Estimates, from a fitted model

Columns: ML-estimated energy gap [eV]; ML-estimated T_m [K]
O2KRh(CN)6 4.9 522
CuIn₀.₉Al₀.₁S₂ 1.6 1337
SeBr₂ (selenium dibromide) 2.3 384
Sr₀.₈Ca₀.₂O [#225] 5.6 2542
Bi₁.₈₅Tm₀.₁₅Zr₂O₇ 3.3 1730
Cr₁.₂₅Nd₀.₇₅Te₃ 0.14 1419
Lu(AgSe)3 1.0 1252
K₂Cu₂Ge₄H₄O₁₃ 3.3 1052
Ag₂Ga₂Ge₀.₇₅Ba₀.₂₅S₆ 2.7 1149
La2Co2S2O3 1.5 1772
Cu₂SiS₂.₂₅Se₀.₇₅ 2.4 1161
Be₃.₉Cu₀.₁TeO₇ 3.7 1702
InAg(MoO₄)₂ 2.8 1148
AgErCdS₃ 2.4 1333
Cu2ZnSn0.16Si0.84S4 2.6 1353
Sn₀.₇Ge₀.₃O₂ 3.9 1848
RbPS₆ 2.9 648
Cs₀.₉₈Rb₀.₀₂AuBr₃ 1.5 745
InBi₄S₆.₇₉Te₀.₂₁ 1.0 1042
RbNb₂Br₃O₁₃ 3.4 792
Si₀.₂Te₀.₂Pb₀.₈Se₀.₈ 0.69 1034
SiBi₀.₀₃Ge₀.₉₇ 0.9 1207
LiTlHgGeO4 [I-4] 2.9 943
Ag₃As₅O₉ 3.0 718